These calculated values have been blurred a little, so none is exact

We ran approximate DFT-r2SCAN on V_In-mediated Fe_In diffusion in zinc-blende InP (F-43m) (triply negative, unpaired electrons: 5) and found that its migration barrier (in all three dimensions) is 1.17 eV.

When Sc at the Zr position paired with Ca at the Zr position in baddeleyite (O2Zr) is calculated with approximate DFT-HSE06, the binding energy (positive if they attract) (Ca_Zr(-2) + Sc_Zr(-1) → Ca_Zr–Sc_Zr(-3)) is 0.15 eV.

When Ta at the Hf position paired with Sn at the Hf position in monoclinic HfO2 is calculated with approximate DFT-HSE06 (remark: some electrons of Sn_Hf–Ta_Hf(-3) may be the host's own), the binding energy (positive if they attract) (Sn_Hf(-2) + Ta_Hf(-1) → Sn_Hf–Ta_Hf(-3)) is 0.16 eV.

When Si at the Ge position paired with Al at the Ge position in rutile GeO2 (P42/mnm) is calculated with approximate DFT-HSE06, the transition level above valence band (0/-1) is 0.79 eV.

When interstitial vanadium diffusion in rhombohedral LiO3Ta (R3c) (net charge +5) is calculated with approximate DFT-r2SCAN (remark: The lowest form's or the saddle's largest moves, in the smaller cell and then in HSE06, add up to over 0.8 Å, so HSE06's value is less sure), the migration barrier (in all three dimensions) is 3.07 eV.

We ran approximate DFT-r2SCAN on interstitial Mn diffusion in θ-Al2O3 (C2/m) (doubly positive, unpaired electrons: 5) and found that its migration barrier (along [0 1 0]) is 1.02 eV.

We ran approximate DFT-HSE06 on substitutional Pt in diamond cubic Si (Fd-3m) and found that its transition level above valence band (+1/0) is 0.31 eV.

When Ca at the Al position paired with C at the N position in wurtzite AlN is calculated with approximate DFT-HSE06, the binding energy (positive if they attract) (between neutral defects) is 1.55 eV.

We ran approximate DFT-HSE06 on N at the O position paired with F at the O position in GaInO4Zn (P2/m) (ordered alloy phase) (remark: F_O–N_O(+4) may not be converged) and found that its transition level above valence band (+4/+3) is 0.04 eV.

When N at the O position paired with F at the O position in α-quartz O2Si (P3221) is calculated with approximate DFT-HSE06, the binding energy (positive if they attract) (F_O(-1) + N_O(-1) → F_O–N_O(-2)) is -0.43 eV.

When Li migration by the interstitial mechanism in GaN (P63mc) (wurtzite, charge +1) is calculated with approximate DFT-HSE06, the migration barrier (along [0 0 1]) is 1.32 eV.

We ran approximate DFT-HSE06 on Mg on In's site next to Mg on In's site in bixbyite In2O3 (Ia-3) and found that its transition level above valence band (0/-2) is 1.33 eV.

When a Mo monovacancy in 2H-MoS2 is calculated with approximate DFT-HSE06, the transition level above valence band (0/-1) is 0.26 eV.

When In at the Sn position paired with Ga at the Sn position in rutile O2Sn is calculated with approximate DFT-HSE06, the transition level above valence band (-1/-2) is 1.01 eV.

When Na at the Cu position paired with N at the O position in Cu2O (Pn-3m) is calculated with approximate DFT-HSE06, the binding energy (positive if they attract) (N_O(-1) + Na_Cu(0) → N_O–Na_Cu(-1)) is -0.94 eV.

When P at the Si position paired with P at the Si position in 4H-CSi is calculated with approximate DFT-HSE06, the transition level above valence band (+1/0) is 3.06 eV.

When a Ga monovacancy paired with N at the P position in 3C-GaP is calculated with approximate DFT-HSE06 (remark: N_P–v_Ga can rearrange into a lower defect; v_Ga can rearrange into a lower defect), the binding energy (positive if they attract) (N_P(0) + v_Ga(-2) → N_P–v_Ga(-2)) is 0.32 eV.

When F on O's site next to interstitial H in cubic Sc2O3 (Ia-3) is calculated with approximate DFT-HSE06, the transition level above valence band (-1/-2) is 5.49 eV.

When an In monovacancy paired with Be at the Ga position in CuAu-I ordered As2GaIn (P-4m2) (ordered alloy phase) is calculated with approximate DFT-HSE06 (remark: Be_Ga–v_In(0) can rearrange into a lower defect; the host may rearrange around Be_Ga–v_In(0); Be_Ga–v_In can rearrange into a lower defect; v_In can rearrange into a lower defect), the binding energy (positive if they attract) (between neutral defects) is 1.08 eV.

We ran approximate DFT-HSE06 on a H interstitial defect paired with Al at the Zn position in zinc-blende SeZn and found that its binding energy (positive if they attract) (Al_Zn(+1) + H_i(+1) → Al_Zn–H_i(+2)) is -0.63 eV.

We ran approximate DFT-HSE06 on Si at the Y position paired with Hf at the Y position in cubic O3Y2 (Ia-3) and found that its transition level above valence band (0/-1) is 5.58 eV.

When a H interstitial defect paired with a Si monovacancy in sinoite (N2OSi2) is calculated with approximate DFT-HSE06 (remark: v_Si–H_i(-3) may not be converged), the transition level above valence band (-2/-3) is 3.74 eV.

We ran approximate DFT-HSE06 on a N monovacancy paired with Hf at the Si position in beta-N4Si3 and found that its transition level above valence band (-1/-2) is 4.87 eV.

When P at the Si position paired with F at the O position in HfO4Si (I41/amd) is calculated with approximate DFT-HSE06 (remark: some electrons of F_O–P_Si(-6) may be the host's own; F_O–P_Si(-6) may not be converged; the host may rearrange around F_O–P_Si(-6)), the transition level above valence band (-4/-6) is 7.17 eV.